Surrogate-model predictions

We ran ML-estimated r²SCAN+rVV10 on the W-ended W$_{2}$B(001)/Ti(0001) interface (remark: this method has passed no lab check, and failed one on pairs that react) and found that its interfacial cleavage energy is 5.64 J m⁻². We ran ML-estimated r²SCAN+rVV10 on P-31c Ti6O(0001) on I-42d CuPN2(100) (remark: this method failed a lab check: work of separation) and found that its work of separation (WoS) is 4.19 J m⁻². We ran ML-estimated r²SCAN+rVV10 on a film of hexagonal Tm(0001) on orthorhombic PtGe$_{2}$(101) and found that its work of separation (WoS) is 3.61 J m⁻². When the C-ended Ti$_{3}$AlC(111)/Pd(111) interface is calculated with ML-estimated r²SCAN+rVV10 (remark: this method has passed no lab check, and failed one on pairs that react), the interfacial cleavage energy is 4.45 J m⁻².